compound  method  remark  W_sep [J/m²]
NbP(001) grown on Ga2Se3(010)  ML-r²SCAN+rVV10  this method failed a lab check  2.4
BaSnO3(100) grown on AlInP2(100) [zincblende (110)]  ML-r²SCAN+rVV10  this method failed a lab check  1.6
P-3m1 MgI2(0001) on C2/c Ho5B2(100)  ML-r²SCAN+rVV10  this method failed a lab check  0.5
Ti(0001) grown on MnGa(001), coincidence cell 2  ML-r²SCAN+rVV10  this method failed a lab check  4.7
SiGe(110) grown on Sr2Sn(001)  ML-r²SCAN+rVV10  this method failed a lab check  1.4
YScO3(100) grown on Sn2S3(101)  ML-r²SCAN+rVV10  this method failed a lab check  0.5
HgF2(111) grown on Ge(100)  ML-r²SCAN+rVV10  this method failed a lab check  1.8
CuAl2(110) grown on SrSe(100)  ML-r²SCAN+rVV10  this method failed a lab check  0.7